Surrogate-model predictions

1. CdTe, O(Te) diffusing via V(Te) in charge state 0, zinc-blende: surrogate HSE06 kinetic barrier to long-range diffusion 1.75 eV
2. BN, Au in interstitial configuration [0], hexagonal: estimated HSE06 activation energy for migration 0.25 eV
3. hexagonal La2O3, P on the O site paired with a O vacancy with charge +3: surrogate r2SCAN migration barrier 1.28 eV
4. ZrO2 [P42/nmc], S_O–V_O pair [+2], tetragonal: surrogate r2SCAN migration barrier 1.55 eV
5. GaAs, W interstitial in the +1 charge state, zinc-blende: ML-estimated HSE06 migration enthalpy 1.25 eV
6. fluorite CaF2, interstitial Br, q = -1: ML-r2SCAN migration enthalpy 0.76 eV
7. ZnTe [F-43m], S migration by the interstitial mechanism, zinc-blende, charge +2: ML-r2SCAN hopping barrier for long-range diffusion 0.93 eV
8. BeO [P63mc], indium migration by the interstitial mechanism, wurtzite, charge +1: surrogate r2SCAN migration energy 1.08 eV